# Estimates from a network trained on simulations for real and hypothetical materials

Formula, Symmetry, Case, Method, IP [eV]
MnRuO3, "C2/c, monoclinic", (010) surface plane, ML-r2SCAN+U, 4.94
AgGe23O47, Pm, (110) surface, ML-r²SCAN, 7.55
C10H26Cl2MgN6O8, "P-1, triclinic", (1-10) surface plane, ML-r²SCAN, 6.08
CsScO2, P63/mmc, (20-23) surface, ML-r2SCAN+rVV10, 2.92